Task: estimate the ML-r2SCAN meta-GGA result for Ag<sub>2</sub>Ge<sub>7</sub>Se<sub>12</sub>S<sub>3</sub> in #107.
Answer: predicted derivative of the smallest direct gap with respect to ln V 0.21 eV

Task: estimate the ML-r2SCAN meta-GGA result for Na<sub>5</sub>Mg<sub>3</sub>Sb<sub>2</sub>O<sub>10</sub> in #1.
Answer: predicted derivative of the smallest direct gap with respect to ln V -2.56 eV

Task: estimate the ML-r2SCAN+U result for CsRb<sub>2</sub>Mn<sub>3</sub>(P<sub>2</sub>O<sub>7</sub>)<sub>2</sub>Cl in #13.
Answer: predicted derivative of the smallest direct gap with respect to ln V -0.08 eV

Task: estimate the ML-r2SCAN+rVV10 result for C7H16NSeSi in P21/m.
Answer: predicted derivative of the smallest direct gap with respect to ln V 0.00 eV

Task: estimate the ML-r2SCAN+rVV10 result for BaCaMg<sub>3</sub>Sb<sub>13</sub>N in #4.
Answer: predicted derivative of the smallest direct gap with respect to ln V 1.48 eV

Task: estimate the ML-r2SCAN+rVV10 result for Ac3Bi2SbSe9 in P-4m2.
Answer: predicted derivative of the smallest direct gap with respect to ln V 2.75 eV

Q: What does ML-r2SCAN+rVV10 give for (IO<sub>2</sub>)YF<sub>4</sub> in #9?
A: The predicted derivative of the smallest direct gap with respect to ln V is 0.61 eV.

Q: What does ML-r2SCAN+U give for Cr4Co3NbO12 in P1?
A: The predicted derivative of the smallest direct gap with respect to ln V is 0.76 eV.

Q: What does ML-r2SCAN+rVV10 give for Ca<sub>2</sub>AgBiS<sub>4</sub> in #10?
A: The predicted derivative of the smallest direct gap with respect to ln V is 0.47 eV.

Task: estimate the ML-r2SCAN+U result for CrSnO<sub>4</sub> in #12.
Answer: predicted derivative of the smallest direct gap with respect to ln V -1.48 eV

Task: estimate the ML-r2SCAN meta-GGA result for Sr2CaMoN4 in Pmn21.
Answer: predicted derivative of the smallest direct gap with respect to ln V -2.03 eV

Q: What does ML-r2SCAN meta-GGA give for Na<sub>7</sub>CaY<sub>3</sub>F<sub>20</sub> in #2?
A: The predicted derivative of the smallest direct gap with respect to ln V is -0.46 eV.

Q: What does ML-r2SCAN meta-GGA give for Ca<sub>2</sub>NiC<sub>6</sub>O<sub>6</sub>N<sub>6</sub> in #45?
A: The predicted derivative of the smallest direct gap with respect to ln V is 1.81 eV.

Task: estimate the ML-r2SCAN meta-GGA result for ordered Hf<sub>0.5</sub>Ti<sub>0.5</sub>MgN<sub>2</sub> in #31.
Answer: predicted derivative of the smallest direct gap with respect to ln V -1.70 eV

Q: What does ML-r2SCAN+rVV10 give for RaBr2 in P-62m?
A: The predicted derivative of the smallest direct gap with respect to ln V is 0.29 eV.

Q: What does ML-r2SCAN+U give for NaNi2F6 in P-1?
A: The predicted derivative of the smallest direct gap with respect to ln V is 0.56 eV.

Q: What does ML-r2SCAN+rVV10 give for SnSe<sub>2</sub>O<sub>5</sub> in #15?
A: The predicted derivative of the smallest direct gap with respect to ln V is -0.67 eV.

Task: estimate the ML-r2SCAN meta-GGA result for ScIn<sub>17</sub>Al<sub>6</sub>O<sub>36</sub> in #1.
Answer: predicted derivative of the smallest direct gap with respect to ln V -6.59 eV

Task: estimate the ML-r2SCAN meta-GGA result for LiMgGaF<sub>6</sub> in #163.
Answer: predicted derivative of the smallest direct gap with respect to ln V -5.30 eV

Task: estimate the ML-r2SCAN meta-GGA result for InAl<sub>2</sub>CrSe<sub>6</sub> in #15.
Answer: predicted derivative of the smallest direct gap with respect to ln V -2.43 eV

Task: estimate the ML-r2SCAN+rVV10 result for Ba5OTe4 in I4.
Answer: predicted derivative of the smallest direct gap with respect to ln V 1.95 eV

Task: estimate the ML-r2SCAN meta-GGA result for RaBi<sub>2</sub>B<sub>4</sub>O<sub>10</sub> in #2.
Answer: predicted derivative of the smallest direct gap with respect to ln V 1.02 eV

Task: estimate the ML-r2SCAN meta-GGA result for OsSe2 in Pnnm.
Answer: predicted derivative of the smallest direct gap with respect to ln V -1.40 eV

Task: estimate the ML-r2SCAN meta-GGA result for Ba3SrBi2O9 in I41/a.
Answer: predicted derivative of the smallest direct gap with respect to ln V -5.03 eV